Rough figures, taken from calculations and perturbed at random

formula  system  theory  remark  result
wurtzite ZnO  Mg on Zn's site next to a vacancy of Zn  approximate HSE06  -  ε(+1/0) − E_V 0.19 eV
monoclinic HfO2  nearest-neighbor pair of niobium substituting for hafnium and fluorine substituting for oxygen  approximate HSE06  some electrons of F_O–Nb_Hf(-3) may be the host's own  binding energy for F_O(-1) + Nb_Hf(-1) + e⁻ → F_O–Nb_Hf(-3) 0.4 eV
Ge-I  complex of a vacant Ge site and a single Si atom replacing Ge at nearest-neighbour separation  approximate HSE06  -  ε(0/-1) referenced to the valence band edge 0.4 eV
α-GaN  Li_Ga-F_i complex  approximate HSE06  Li_Ga–F_i can rearrange into a lower defect; F_i can rearrange into a lower defect  energy lowering upon pairing, Li_Ga(-1) + F_i(-1) → Li_Ga–F_i(-2) 1.15 eV